1. As1 Bi1 Cu2 O6 in Pnma, at a temperature of 300 K: ML-r2SCAN lattice thermal conductivity κ_l in the absence of isotopic disorder 2.70 W/(m·K)
2. Au2 O4 Zn1 in I41/a: ML-r2SCAN lattice contribution to the thermal conductivity at 300 K (directional average, single isotope per element, r2SCAN + BTE) 6.1 W/(m·K)
3. Na2Ge2S5 in Cmcm, at 300 K: ML-r2SCAN lattice thermal conductivity κ_l in the absence of isotopic disorder 0.52 W/(m·K)
4. Ag2 As4 Hg1 Se12 Tl2 Zn3 in P1, at a temperature of 300 K: ML-r2SCAN lattice thermal conductivity κ_l in the absence of isotopic disorder 0.289 W/(m·K)
5. Sc9In3Bi4O24 in I4/mmm, temperature: 300: ML-r2SCAN lattice contribution to the thermal conductivity at 300 K (directional average, single isotope per element, r2SCAN + BTE) 3.03 W/(m·K)
6. Ba3 Ca2 O20 S2 Y6 in P1: ML-r2SCAN lattice contribution to the thermal conductivity at 300 K (directional average, single isotope per element, r2SCAN + BTE) 1.86 W/(m·K)
7. Al2 Ba2 Ca1 P4 in C2: ML-r2SCAN+rVV10 lattice contribution to the thermal conductivity at 300 K (directional average, single isotope per element, r2SCAN + BTE) 2.97 W/(m·K)
8. Ba6 Cr6 Mg5 Ni4 O45 Sr9 in Pm, at a temperature of 300 K: ML-r2SCAN lattice thermal conductivity κ_l in the absence of isotopic disorder 1.90 W/(m·K)
9. BiKO3 in Pnma, at 300 K: ML-r2SCAN lattice thermal conductivity κ_l in the absence of isotopic disorder 2.88 W/(m·K)
10. Cs4 Fr3 K1 S4 in C2/m, at a temperature of 300 K: ML-r2SCAN+rVV10 lattice thermal conductivity κ_l in the absence of isotopic disorder 0.48 W/(m·K)
11. Mg1 Mn2 S1 Se3 Sn1 in P1, at a temperature of 300 K: ML-r2SCAN lattice thermal conductivity κ_l in the absence of isotopic disorder 1.16 W/(m·K)
12. Al2 As2 Cu1 K1 S9 Zr1 in I41md, at a temperature of 300 K: ML-r2SCAN+rVV10 lattice thermal conductivity κ_l in the absence of isotopic disorder 0.69 W/(m·K)
13. Ba3 O7 Ti2 in R32, at a temperature of 300 K: ML-r2SCAN lattice thermal conductivity κ_l in the absence of isotopic disorder 2.91 W/(m·K)
14. Al2 Sn1 Te4 in I4, at a temperature of 300 K: ML-r2SCAN lattice thermal conductivity κ_l in the absence of isotopic disorder 0.99 W/(m·K)
15. Bi3 La1 S6 Te3 Zn3 in P21/m: ML-r2SCAN+rVV10 lattice contribution to the thermal conductivity at 300 K (directional average, single isotope per element, r2SCAN + BTE) 1.09 W/(m·K)
16. Rb4Al3ZnAs23 in P-1, at 300 K: ML-r2SCAN+rVV10 lattice thermal conductivity κ_l in the absence of isotopic disorder 0.62 W/(m·K)
17. As2 Cs2 K2 Mg1 in R-3m, at a temperature of 300 K: ML-r2SCAN+rVV10 lattice thermal conductivity κ_l in the absence of isotopic disorder 0.73 W/(m·K)
18. KLiSe in P4/nmm, at 300 K: ML-r2SCAN lattice thermal conductivity κ_l in the absence of isotopic disorder 3.3 W/(m·K)
19. Al1 As2 Li1 Mg1 in P2/m, temperature: 300: ML-r2SCAN lattice contribution to the thermal conductivity at 300 K (directional average, single isotope per element, r2SCAN + BTE) 4.4 W/(m·K)
20. Bi2 Co3 O9 Y1 in C2/c, temperature: 300: ML-r2SCAN lattice contribution to the thermal conductivity at 300 K (directional average, single isotope per element, r2SCAN + BTE) 2.78 W/(m·K)
21. K3CuP2S7 in P21/c, temperature: 300: ML-r2SCAN+rVV10 lattice contribution to the thermal conductivity at 300 K (directional average, single isotope per element, r2SCAN + BTE) 0.45 W/(m·K)
22. MgZn3S4 in R-3m, at 300 K: ML-r2SCAN lattice thermal conductivity κ_l in the absence of isotopic disorder 3.5 W/(m·K)
23. Na4FeTiO6 in C2, at 300 K: ML-r2SCAN+U lattice thermal conductivity κ_l in the absence of isotopic disorder 4.2 W/(m·K)
24. Ga1 S9 Sb1 Tb4 in Aea2: ML-r2SCAN lattice contribution to the thermal conductivity at 300 K (directional average, single isotope per element, r2SCAN + BTE) 1.07 W/(m·K)
25. Co3 F9 I6 In2 in C2, temperature: 300: ML-r2SCAN lattice contribution to the thermal conductivity at 300 K (directional average, single isotope per element, r2SCAN + BTE) 1.05 W/(m·K)
26. LaBi3S6 in P21/m: ML-r2SCAN+rVV10 lattice contribution to the thermal conductivity at 300 K (directional average, single isotope per element, r2SCAN + BTE) 1.41 W/(m·K)
27. Cs4 Ga12 Mg1 P4 Sb6 in P21/m: ML-r2SCAN lattice contribution to the thermal conductivity at 300 K (directional average, single isotope per element, r2SCAN + BTE) 2.09 W/(m·K)
28. Mg2 Mo6 O14 Zn1 in P-3m1, at a temperature of 300 K: ML-r2SCAN lattice thermal conductivity κ_l in the absence of isotopic disorder 10.5 W/(m·K)
29. K1 Li2 Mg2 Na1 S8 Si2 in P-4, temperature: 300: ML-r2SCAN+rVV10 lattice contribution to the thermal conductivity at 300 K (directional average, single isotope per element, r2SCAN + BTE) 1.24 W/(m·K)
30. Mg5 S1 Se3 Te1 in Pbcn: ML-r2SCAN+rVV10 lattice contribution to the thermal conductivity at 300 K (directional average, single isotope per element, r2SCAN + BTE) 2.94 W/(m·K)
31. Be1 Sc2 Se4 in R3m, at a temperature of 300 K: ML-r2SCAN+rVV10 lattice thermal conductivity κ_l in the absence of isotopic disorder 6.9 W/(m·K)
32. Al1 In2 P3 in I-4m2: ML-r2SCAN lattice contribution to the thermal conductivity at 300 K (directional average, single isotope per element, r2SCAN + BTE) 36 W/(m·K)